formula & space group & system & method & remark & transition level ε(+/0) measured from the VBM [eV] \\
\hline
zinc thioaluminate (ZnAl2S4) & #1 & S on the Zn site & ML-r2SCAN with HSE06 band edges & further charges may be stable & 0.9 \\
Hf2SeS3 & C2/m & interstitial H & ML-DD-RSH-CAM & further charges may be stable & 1.6 \\
ZrSnS3 & Pnma & In on Sn's site & ML-DD-RSH-CAM & further charges may be stable & 0.7 \\
Cu2ZnGeTe3S & Cm & Br on S's site & ML-HSE06 & further charges may be stable & 0.5 \\
Ba2MgSi2O7 & P-421m & P on Si's site & ML-HSE06 & further charges may be stable & 5.3 \\
indium(III) selenide (In2Se3) & #9 & substitutional F on the Se site & ML-r2SCAN+rVV10 with HSE06 band edges & further charges may be stable & 1.3 \\
zinc fluoride (ZnF2) & #136 & H interstitial & ML-DD-RSH-CAM & further charges may be stable & 8.1 \\
zinc metastannate (ZnSnO3) & #161 & Zn vacancy defect & ML-HSE06 & further charges may be stable & 1.1 \\
ScNbO4 & C2/c & interstitial O & ML-r2SCAN with HSE06 band edges & further charges may be stable & 1.1 \\
Sr2GaAlSe5 & #36 & substitutional Li on the Sr site & ML-HSE06 & further charges may be stable & 0.2 \\
NaMgScSe3 & #160 & substitutional Ge on the Se site & ML-r2SCAN with HSE06 band edges & further charges may be stable & 0.9 \\
ThTe2O6 & #60 & Th vacancy defect & ML-r2SCAN with HSE06 band edges & further charges may be stable & 0.9 \\
Ba2Sc2Ta4Pt6Se21 & P1 & interstitial Se & ML-r2SCAN with HSE06 band edges & further charges may be stable & 0.4 \\
Zn3CdRh8Se16 & #2 & substitutional vanadium on the Rh site & ML-r2SCAN+rVV10 with HSE06 band edges & further charges may be stable & 0.4 \\
Nb4Co5Sb5 & I-4 & W on Sb's site & ML-HSE06 & further charges may be stable & 1.0 \\
MgCa4O5 & P3m1 & Cl on O's site & ML-r2SCAN with HSE06 band edges & further charges may be stable & 4.8 \\
Mo2Sb2O11 & R32 & interstitial H & ML-HSE06 & further charges may be stable & 3.5 \\
MgB9N & #166 & substitutional C on the N site & ML-r2SCAN with HSE06 band edges & further charges may be stable & 0.3 \\
KDyS2 & #166 & substitutional Co on the Dy site & ML-r2SCAN+rVV10 with HSE06 band edges & further charges may be stable; 4f levels left out & 0.6 \\
Ag2NiGeO4 & #82 & substitutional N on the O site & ML-r2SCAN with HSE06 band edges & further charges may be stable & 0.3 \\
barium stannate (BaSnO3) & #148 & O vacancy defect & ML-DD-RSH-CAM & further charges may be stable & 4.0 \\
AlV3O9 & #15 & substitutional Ta on the Al site & ML-HSE06 & further charges may be stable & 3.3 \\
GeSiS3 & #14 & substitutional N on the S site & ML-HSE06 & further charges may be stable & 0.4 \\
CaS3O10 & #14 & substitutional F on the O site & ML-r2SCAN with HSE06 band edges & further charges may be stable & 3.1 \\
GaAl2P3 & #9 & substitutional Ge on the Al site & ML-DD-RSH-CAM & further charges may be stable & 2.3 \\
BaNbSbO6 & #163 & H interstitial & ML-r2SCAN with HSE06 band edges & further charges may be stable & 3.5 \\
Cu2HgSiTe4 & I-42m & Hg on Cu's site & ML-r2SCAN+rVV10 with HSE06 band edges & further charges may be stable & 0.8 \\
Rb3SrIn2Ge9P11 & #23 & Ge vacancy defect & ML-r2SCAN+rVV10 with HSE06 band edges & further charges may be stable & 0.3 \\
BaAg2MgV2O8 & P-3 & Al on Mg's site & ML-r2SCAN with HSE06 band edges & further charges may be stable & 3.4 \\
RaSO4 & Pc & interstitial O & ML-r2SCAN with HSE06 band edges & further charges may be stable & 1.3 \\
SrY2Si3O10 & P-1 & Br on O's site & ML-HSE06 & further charges may be stable & 5.2 \\
BaHfN2 & #129 & substitutional vanadium on the Hf site & ML-r2SCAN with HSE06 band edges & further charges may be stable & 1.4 \\